Crystal & Symmetry & System & Functional & Remark & Result \\
\hline
Ru$_{2}$Ta$_{2}$O$_{7}$ & Fdd2 & - & ML-r2SCAN+rVV10 & - & formation enthalpy -2.2 eV/atom \\
amorphous Ge–Sb–Se (13 at.% Ge, 24 at.% Sb and 63 at.% Se) & - & - & ML-r2SCAN with HSE06's shift & a learned potential made the glass; this method failed a lab check & estimated Tauc band gap 1.6 eV \\
ClF$_{3}$ & Pnma & - & ML-r2SCAN+rVV10 & - & hole effective mass m$_{p}$* 6 mₑ \\
Ti$_{3}$O$_{2}$Cl$_{2}$ & R-3m & (0001) face & ML-r2SCAN meta-GGA & - & WF 4.0 eV \\
GeSe monolayer supported on Cu(110) & - & - & ML-r2SCAN+rVV10 & - & work of separation without relaxation 1.8 J/m2 \\
Fm-3m RbBr(100) with a Fd-3m YNi$_{2}$(100) overlayer & - & - & ML-r2SCAN+rVV10 & this method failed a lab check & work of separation W$_{sep}$ 0.5 J/m2 \\
ZnS0.875Te0.125/In0.625Al0.375As0.125P0.875 on GaAs(001) & - & - & ML-HSE06 with spin–orbit coupling & this method failed a lab check & VBM of ZnS$_{0.875}$Te$_{0.125}$ relative to In$_{0.625}$Al$_{0.375}$As$_{0.125}$P$_{0.875}$ -0.4 eV \\
amorphous TaWNbO$_{x}$ (Ta:W:Nb = 69:19:12) & - & - & ML-r2SCAN with HSE06's shift & a learned potential made the glass; this method failed a lab check & estimated Tauc band gap 4.2 eV \\
MgMnZn$_{6}$ & Pmm2 & (110) face & ML-r2SCAN meta-GGA & - & surface energy γ 1.0 J/m2 \\
K4MgP14 & P2/c & - & ML-r2SCAN meta-GGA & without LO-TO splitting & highest phonon wavenumber at q = 0 (without LO–TO splitting) 496 1/cm \\
R-3c Ni$_{3}$C(01-12) contact to Im-3 IrAs$_{3}$(110), coincidence cell 3 & - & - & ML-r2SCAN+rVV10 with HSE06 band edges & this method failed a lab check & Schottky barrier to the conduction band 1.0 eV \\
C$_{2}$H$_{8}$Br$_{3}$CuNO & P-1 & - & ML-r2SCAN+rVV10 & - & estimated bandgap 0.9 eV \\
NiP2O7 & P21 & Ni and P on each other's sites, charge: 0 & ML-r2SCAN+U & - & site-exchange energy for two neighboring atoms 2.7 eV \\
La$_{3}$Cu$_{4}$Ga$_{2}$ & C2/m & - & ML-r2SCAN meta-GGA & - & modulus of elasticity in shear 19 GPa \\
C$_{16}$H$_{14}$O$_{5}$ & P-1 & (10-3) face, from the bulk band edges & ML-HSE06 hybrid DFT & - & ionization potential 6.0 eV \\
Sr(001) in contact with TaB(101) & - & - & ML-r2SCAN+rVV10 & this method failed a lab check & work of separation W$_{sep}$ 1.8 J/m2 \\
Na$_{2}$Ge$_{2}$S$_{5}$ & C2/c & (010) face, from the bulk band edges & ML-HSE06 hybrid DFT & - & ionization potential 6.4 eV \\
amorphous Ge–Te–Se (59 at.% Ge, 33 at.% Te and 8 at.% Se) & - & - & ML-r2SCAN+rVV10 & a learned potential made the glass & energy of formation ΔE$_{f}$ 0.1 eV/atom \\
Ba2Sr6Mg4Mo3WO24 & P1 & - & ML-r2SCAN+rVV10 & - & hole effective mass m$_{p}$* 3.1 mₑ \\
Rb$_{3}$Sr$_{4}$Ti$_{13}$N$_{19}$ & Pmmm & (001) face & ML-r2SCAN meta-GGA & - & surface energy γ 0.1 J/m2 \\
SnBi & I-4m2 & - & ML-r2SCAN+rVV10 & - & modulus of elasticity in shear 17 GPa \\
Ga$_{2}$SiPo$_{3}$PtS$_{9}$ & P1 & - & ML-r2SCAN+rVV10 & - & bulk modulus B$_{0}$ 28 GPa \\
FeB4 on N-terminated diamond(001) & - & - & ML-r2SCAN meta-GGA & - & interfacial energy 3.2 J/m2 \\
La$_{4}$Ru$_{3}$Au & P4/mmm & single Au ↔ Ru site swap, charge: 0 & ML-r2SCAN meta-GGA & - & site-exchange energy for two neighboring atoms -0.2 eV \\
Ga$_{0.75}$In$_{0.25}$As/InAs heterostructure (substrate: In$_{0.6875}$Al$_{0.3125}$As(001)) & - & - & ML-HSE06 with spin–orbit coupling & this method failed a lab check & VBM of In$_{0.25}$Ga$_{0.75}$As relative to InAs 0.1 eV \\
Ca2LaY5Se8 & C2/m & - & ML-r2SCAN+rVV10 & - & estimated bandgap 0.0 eV \\
CuZn(110) in contact with BeO(11−20) & - & - & ML-r2SCAN+rVV10 & this method failed a lab check & work of separation W$_{sep}$ 0.5 J/m2 \\
C$_{3}$H$_{9}$NO$_{3}$S & P2$_{1}$2$_{1}$2$_{1}$ & (001) face & ML-r2SCAN+U & - & ionization potential 6.4 eV \\
Sn$_{4}$SeS & P-6m2 & - & ML-r2SCAN meta-GGA & - & formation enthalpy -0.2 eV/atom \\
NpB$_{12}$H$_{12}$ & P1 & - & ML-HSE06 hybrid DFT & - & estimated bandgap 1.4 eV \\
Li$_{3}$PSe$_{2}$S$_{2}$ & Pmn2$_{1}$ & - & ML-r2SCAN meta-GGA & - & ε$_{∞}$ 4.3 \\
PdSe$_{2}$ monolayer supported on W(100) & - & - & ML-r2SCAN+rVV10 & - & work of separation without relaxation 5.9 J/m2 \\